Surrogate-model predictions

We ran estimated HSE06 on the first-neighbour pair formed by Fe occupying one Hf site and an extra N atom between lattice sites in monoclinic HfO2 (space group P21/c) and found that its stabilization energy of the pair in Fe_Hf(-1) + N_i(-1) → Fe_Hf–N_i(-2) is 0.19 eV.
We ran ML-predicted HSE06 on the Bi_Si-Ge_Si complex in 4H-SiC and found that its charge-conserving binding energy for Bi_Si(-1) + Ge_Si(0) → Bi_Si–Ge_Si(-1) is -0.09 eV.